{"formula": "Ca2Pd2Ga", "sg": "C2/c", "xc": "ML-DFT (r2SCAN)", "free-carrier plasma frequency [eV]": 3.01}
{"formula": "PmZn2Al2", "sg": "Amm2", "xc": "ML-DFT (r2SCAN)", "free-carrier plasma frequency [eV]": 4.12}
{"formula": "CaNi6Pb6", "sg": "P6/mmm", "xc": "ML-DFT (r2SCAN)", "free-carrier plasma frequency [eV]": 3.20}
{"formula": "Zr2Ti5N7", "sg": "P-3m1", "xc": "ML-DFT (r2SCAN)", "free-carrier plasma frequency [eV]": 5.84}
{"formula": "Y3Ag4Zn4", "sg": "Immm", "xc": "ML-DFT (r2SCAN)", "free-carrier plasma frequency [eV]": 4.54}
{"formula": "Ti5AuIn2", "sg": "I4/mmm", "xc": "ML-DFT (r2SCAN)", "free-carrier plasma frequency [eV]": 2.56}
{"formula": "Au2Cu9Ga", "sg": "P4/mmm", "xc": "ML-DFT (r2SCAN)", "free-carrier plasma frequency [eV]": 7.22}
{"formula": "Ba8Mo3Ag", "sg": "R-3m", "xc": "ML-r2SCAN+rVV10", "free-carrier plasma frequency [eV]": 1.93}
{"formula": "BaCu3AuTe2", "sg": "P4/nmm", "xc": "ML-DFT (r2SCAN)", "free-carrier plasma frequency [eV]": 2.27}
{"formula": "Zr3CTe", "sg": "Pnma", "xc": "ML-DFT (r2SCAN)", "ħω_p (r²SCAN) [eV]": 2.32}
{"formula": "CuPt2Te2", "sg": "Ibam", "xc": "ML-DFT (r2SCAN)", "free-carrier plasma frequency [eV]": 4.01}
{"formula": "LuPtAl", "sg": "Pnma", "xc": "ML-DFT (r2SCAN)", "free-carrier plasma frequency [eV]": 3.96}
{"formula": "Ti2Mg3Zn2", "sg": "Cm", "xc": "ML-DFT (r2SCAN)", "free-carrier plasma frequency [eV]": 2.73}
{"formula": "Y9Ga5Mo", "sg": "Pnma", "xc": "ML-DFT (r2SCAN)", "free-carrier plasma frequency [eV]": 1.20}
{"formula": "HoTaN2", "sg": "R-3m", "xc": "ML-DFT (r2SCAN)", "free-carrier plasma frequency [eV]": 6.53}
{"formula": "LaMnGa", "sg": "P-62m", "xc": "ML-DFT (r2SCAN)", "free-carrier plasma frequency [eV]": 1.71}
{"formula": "MgRuPtSn", "sg": "Pmmm", "xc": "ML-DFT (r2SCAN)", "free-carrier plasma frequency [eV]": 4.32}
{"formula": "Hf2V2GaC3", "sg": "P4mm", "xc": "ML-DFT (r2SCAN)", "free-carrier plasma frequency [eV]": 3.02}
{"formula": "ScNaAs2", "sg": "P4/nmm", "xc": "ML-DFT (r2SCAN)", "free-carrier plasma frequency [eV]": 4.75}
{"formula": "La10Y5Ga12Cu3", "sg": "P1", "xc": "ML-DFT (r2SCAN)", "free-carrier plasma frequency [eV]": 1.45}
{"formula": "Cr2PoTe2", "sg": "P-1", "xc": "ML-r2SCAN+rVV10", "free-carrier plasma frequency [eV]": 1.65}
{"formula": "Mg5Rh6Sn", "sg": "Cmmm", "xc": "ML-DFT (r2SCAN)", "free-carrier plasma frequency [eV]": 5.65}
{"formula": "KSn2Ge3", "sg": "Amm2", "xc": "ML-DFT (r2SCAN)", "free-carrier plasma frequency [eV]": 3.37}
{"formula": "TbIn2CuNi9Pt4", "sg": "Pn-3m", "xc": "ML-DFT (r2SCAN)", "free-carrier plasma frequency [eV]": 3.35}